## BeO (P6₃/mmc, no. 194), (10-12) surface plane
ML-r2SCAN meta-GGA results
valence band maximum below the vacuum level: 6.88 eV

## Y2BiF11 (Ibam), (010) surface
ML-r2SCAN meta-GGA results
valence band maximum below the vacuum level: 9.65 eV

## O₃SiSr (P2₁/c, no. 14), (111) surface plane
ML-r2SCAN+rVV10 results
valence band maximum below the vacuum level: 5.73 eV

## Ga₂O₉Sn₃ (C2/c, no. 15), (100) surface plane
ML-r2SCAN meta-GGA results
valence band maximum below the vacuum level: 7.76 eV